# Output of a DFT surrogate for materials that may not exist

| Formula | Symmetry | Case | Theory | Remark | Result |
|---|---|---|---|---|---|
| CoAl on a Si(001) substrate, with interfacial Ca | - | - | ML-r2SCAN with HSE06 band edges | this method failed a lab check | electron barrier 0.3 eV |
| monoclinic C17H18O2 | No. 4 | - | ML-r2SCAN | - | hole mass 10 m_e |
| triclinic NaSiGe4Bi3TeO17 | No. 1 | - | ML-HSE06 | - | estimated band gap 4.2 eV |
| monoclinic LiBeN | No. 14 | carbon incorporated on the nitrogen sublattice (CN) | ML-HSE06 | further charges may be stable | transition level above valence band (0/-1) 1.9 eV |
| SrTiO3 | R3c | - | ML-r2SCAN | without LO-TO splitting | highest zone-center phonon 808 cm⁻¹ |
| Rh3AlO6 | Pnma | (112) surface | ML-r2SCAN | - | surface energy 1.9 J/m² |
| triclinic Ti2Al3Fe18Co4 | No. 2 | - | ML-r2SCAN | - | estimated band gap 0.0 eV |
| rhombohedral TaMg2Be9 | No. 166 | (11-26)-oriented surface | ML-r2SCAN | - | work function 4.1 eV |